Surrogate-model predictions

formula  space group  case  theory  migration barrier [eV]
AlN  P63mc  diffusing Pd interstitials, q = +2, wurtzite  ML-r2SCAN  1.56